Values estimated by a neural network for materials that may not exist (not simulated directly).

ML-r2SCAN+rVV10 with HSE06 band edges run on Cs2Pu2O7 (C2/m), Cs vacancy (remark: further charges may be stable) finished: (0/-) charge transition level below the CBM = 1.8 eV
ML-r2SCAN+rVV10 with HSE06 band edges run on molybdenum sulfoselenide (R3m, rhombohedral), substitutional P impurity at the Se site (remark: further charges may be stable) finished: (0/-) charge transition level below the CBM = 1.3 eV
ML-r2SCAN run on PdSiF₆ (R3̄, rhombohedral) finished: maximum phonon frequency = 828 1/cm
ML-r2SCAN run on Sr6Mg5Ga (Cmmm) finished: reflectance at 650 nm = 57 %
ML-r2SCAN run on Y₅Mg₂Sc₄AlGe (Pmmm, orthorhombic) finished: C44 = 43 GPa
ML-r2SCAN run on La₂Cu₃Sn₄Rh₃S (Amm2, orthorhombic) finished: minimum principal-axis bare plasma energy ħω_p,min = 2.4 eV
ML-r2SCAN run on TiGe₇O₁₆ (Cmmm, orthorhombic), 300 K finished: percentage of lattice thermal conductivity from wave-like tunnelling = 3
ML-r2SCAN run on Mg₄Rh₂AgAu (R3̄m, rhombohedral) finished: figure of merit ρλ along the optimal transport axis = 10 ×10⁻¹⁶ Ω m²